Estimates from a network trained on simulations for known or invented materials (not first-principles results).

* tetragonal Co3Nb2Sc (P4/mmm, #123): ML-DFT-r2SCAN reflection dip wavelength λ_dip 613 nm